# Properties predicted by machine learning (not simulated directly)

According to ML-r2SCAN+rVV10, Hf2YMgN (P2/m) has an intensity reflection coefficient at 650 nm of 49.7 %.
At the ML-DFT-r2SCAN level, LaIn2Ga3Ir (P-31m) shows a mean atomic volume of 22.0 Å³ per atom.
At the ML-DFT-r2SCAN level, K2TiPt7As3 (I-4m2) shows a second-order elastic constant C13 of 93 GPa.
At the ML-DFT-r2SCAN level, CaZn3Ga4Ge9Pd3 (F-43m) shows a CIELAB lightness of 81.2.
At the ML-DFT-r2SCAN level, TaNi7 (P-6m2) shows a second-order elastic constant C11 of 357 GPa.
According to ML-DFT-r2SCAN, CdBi2ScO6 (R3) has a mean atomic volume of 14.1 Å³ per atom.
At the ML-DFT-r2SCAN level, Li3La4Y3Zn8Co2 (P4mm) shows a Poisson ratio (ν) of 0.281.
According to ML-r2SCAN+rVV10 shifted to the HSE06 gap, (AsH4)2SnF6 (I4/mmm) has a direct absorption coefficient at 589 nm of 0.0 per μm.